Neural-network predictions (not first-principles results).

* largely disordered PbZr electrode on amorphous zirconia: ML-r2SCAN (remark: a learned potential made the glass; this method failed a lab check) Φ_m,eff 3.6 eV